Machine-learning estimates, not calculations

| Formula | Theory | Remark | Result |
|---|---|---|---|
| Nb₂C(01−12)/Cr(110) interface | ML-predicted r2SCAN+rVV10 | this method has passed no lab check, and failed one on pairs that react | work of interfacial separation per unit area 3.64 J/m^2 |
| CrO₂(101) [P4₂/mnm]/ZnSnP₂(101) [I-42d] | ML-predicted r2SCAN+rVV10 | this method failed a lab check: work of separation | interface separation energy 1.12 J/m^2 |
| K₂UO₄(001) [I4/mmm]/CaHCl(001) [P4/nmm] | ML-predicted r2SCAN+rVV10 | - | interface separation energy 0.17 J/m^2 |
| CoB(210) [Pnma]/CsPbCl₃(110) [Pm-3m] | ML-predicted r2SCAN+rVV10 | this method failed a lab check: work of separation | interface separation energy 0.64 J/m^2 |
| TiB₂(0001) [P6/mmm]/MgB₇(001) [Imma] | ML-predicted r2SCAN+rVV10 | this method failed a lab check: work of separation | interface separation energy 4.44 J/m^2 |
| Mg₃Sb₂(10-11) [P-3m1]/NaBr(110) [Fm-3m] | ML-predicted r2SCAN+rVV10 | - | interface separation energy 0.37 J/m^2 |
| P63/mmc Ta2GaC(0001) on Fm-3m ZrB12(111) | ML-predicted r2SCAN+rVV10 | - | interface separation energy 7.92 J/m^2 |
| Im-3m Mo(100) on Cmcm Pd3S(110) | ML-predicted r2SCAN+rVV10 | - | interface separation energy 4.36 J/m^2 |
| P63/mmc Be(0001) on R-3m PtCoO2(0001) | ML-predicted r2SCAN+rVV10 | - | interface separation energy 6.37 J/m^2 |
| IrO₂(110) [P4₂/mnm]/Ta₂GaC(0001) [P6₃/mmc] | ML-predicted r2SCAN+rVV10 | - | interface separation energy 4.97 J/m^2 |
| HfMo₂(100) [Fd-3m]/CoAsS(100) [Pca2₁] | ML-predicted r2SCAN+rVV10 | this method failed a lab check: work of separation | interface separation energy 4.12 J/m^2 |
| Cmcm CaTi2O4(001) on Fm-3m Ag(110) | ML-predicted r2SCAN+rVV10 | - | interface separation energy 1.51 J/m^2 |
| Cu(100) [Fm-3m]/Ir₄Si₅(10-1) [P2₁/m] | ML-predicted r2SCAN+rVV10 | - | interface separation energy 3.22 J/m^2 |
| O-ended PtCoO₂(0001)/Ga(010) interface | ML-predicted r2SCAN+rVV10 | this method has passed no lab check, and failed one on pairs that react | work of interfacial separation per unit area 3.14 J/m^2 |
| Sc₂C(0001) [P-3m1]/PrScO₃(001) [Pnma] | ML-predicted r2SCAN+rVV10 | this method failed a lab check: work of separation | interface separation energy 2.13 J/m^2 |
| CaTi₂O₄(001) [Cmcm]/TaS₂(0001) [P6₃/mmc] | ML-predicted r2SCAN+rVV10 | - | interface separation energy 2.24 J/m^2 |
| LaCu₂(0001) [P6/mmm]/PbSe(111) [Fm-3m] | ML-predicted r2SCAN+rVV10 | this method failed a lab check: work of separation | interface separation energy 1.73 J/m^2 |
| Pm-3m NdCd(111) on P42/n Ag4SiO4(110) | ML-predicted r2SCAN+rVV10 | this method failed a lab check: work of separation | interface separation energy 3.22 J/m^2 |
| MoO₂(−101)/Sr(111) interface | ML-predicted r2SCAN+rVV10 | this method has passed no lab check, and failed one on pairs that react | work of interfacial separation per unit area 2.39 J/m^2 |
| TiTc(111) [Pm-3m]/TiRu(111) [Pm-3m] | ML-predicted r2SCAN+rVV10 | - | interface separation energy 6.86 J/m^2 |
| FeNi₃(111) [Pm-3m]/Ti₂AlN(0001) [P6₃/mmc] | ML-predicted r2SCAN+rVV10 | - | interface separation energy 5.33 J/m^2 |
| CuSe₂(010) [Pnnm]/Ni₃N(11-21) [P6₃22] | ML-predicted r2SCAN+rVV10 | - | interface separation energy 1.99 J/m^2 |
| Co₂MnAl(110) [Fm-3m]/Ca₃GeO(121) [Imma] | ML-predicted r2SCAN+rVV10 | this method failed a lab check: work of separation | interface separation energy 1.57 J/m^2 |
| InP(100) [F-43m]/Ge(100) [Fd-3m] | ML-predicted r2SCAN+rVV10 | - | interface separation energy 2.14 J/m^2 |
| AlF₃(0001) [R-3c]/SiC₂N₄(111) [Pn-3m] | ML-predicted r2SCAN+rVV10 | - | interface separation energy 1.04 J/m^2 |
| B₁₃C₂(01-12) [R-3m]/Ir(100) [Fm-3m] | ML-predicted r2SCAN+rVV10 | - | interface separation energy 5.59 J/m^2 |
| P63/mmc Ru(10-10) on P-3m1 PdTe2(0001) | ML-predicted r2SCAN+rVV10 | - | interface separation energy 2.62 J/m^2 |
| TaSi₂(0001) [P6₄22]/PdGe(101) [Pnma] | ML-predicted r2SCAN+rVV10 | - | interface separation energy 3.11 J/m^2 |
| Ni₂In₃(10-10) [P-3m1]/ZrO₂(100) [P4₂/nmc] | ML-predicted r2SCAN+rVV10 | this method failed a lab check: work of separation | interface separation energy 1.17 J/m^2 |
| LaRh(010) [Cmcm]/Ba₂NF(10-14) [R-3m] | ML-predicted r2SCAN+rVV10 | this method failed a lab check: work of separation | interface separation energy 1.32 J/m^2 |
| Mo(110) [Im-3m]/LaOBr(001) [P4/nmm] | ML-predicted r2SCAN+rVV10 | this method failed a lab check: work of separation | interface separation energy 0.56 J/m^2 |
| Fm-3m HoS(100) on R3m BaTiO3(11-20) | ML-predicted r2SCAN+rVV10 | this method failed a lab check: work of separation | interface separation energy 1.57 J/m^2 |